ML-r2SCAN+rVV10 gives an YbFe3(012) slab in Pmmn an E_surf of 1.76 J/m^2.
ML-DFT (r2SCAN) gives a Rh3Se8 contact to α-Ga2O3(0001) an interface energy per unit area of 1.43 J/m^2.
ML-r2SCAN+rVV10 with HSE06 band edges predicts that Mg incorporated on the La sublattice in LaPS4 in I41/acd (remark: further charges may be stable) has a (0/−1) defect level above the top of the valence band of 1.00 eV.
ML-HSE06 with spin-orbit coupling gives CaY4Si3O13 in P-3 an estimated E_gap of 6.55 eV.